Estimated by a model fitted to DFT

{"compound": "InGaZnO4", "space_group": "P2/m", "system": "N on O's site next to Ti on In's site, an ordered alloy", "method": "surrogate hybrid DFT (HSE06)", "remark": "shallow levels aren't counted", "ε(5+/+) − E_v [eV]": 0.73}
{"compound": "2H-MoS2", "space_group": "P63/mmc", "system": "C on Mo's site next to Hf on Mo's site", "method": "ML-hybrid DFT (HSE06)", "remark": "shallow levels aren't counted", "ε(2-/3-) − E_v [eV]": 1.33}
{"compound": "c-boron nitride", "system": "complex of La replacing B and Mn replacing B", "method": "ML-predicted hybrid DFT (HSE06)", "remark": "shallow levels aren't counted", "ε(2+/+) − E_v [eV]": 0.9}
{"compound": "ZrSiO4", "space_group": "I41/amd", "system": "P on Zr's site next to interstitial Cr", "method": "estimated hybrid DFT (HSE06)", "remark": "shallow levels aren't counted", "ε(4+/3+) − E_v [eV]": 1.32}
{"compound": "zinc-blende silicon carbide", "system": "complex of P replacing Si and a missing C atom", "method": "surrogate hybrid DFT (HSE06)", "remark": "shallow levels aren't counted", "ε(2+/+) − E_v [eV]": 1.04}
{"compound": "beta-silicon nitride", "system": "complex of K replacing Si and a C interstitial defect", "method": "ML-hybrid DFT (HSE06)", "remark": "shallow levels aren't counted", "ε(2+/+) − E_v [eV]": 0.11}
{"compound": "bixbyite scandia", "system": "complex of Mo replacing Sc and a missing O atom", "method": "ML-predicted hybrid DFT (HSE06)", "remark": "shallow levels aren't counted", "ε(-/2-) − E_v [eV]": 5.16}
{"compound": "beta-gallium(III) oxide", "space_group": "C2/m, No. 12", "system": "complex of Re replacing Ga and a Ga interstitial", "method": "estimated hybrid DFT (HSE06)", "remark": "shallow levels aren't counted", "ε(3+/+) − E_v [eV]": 3.45}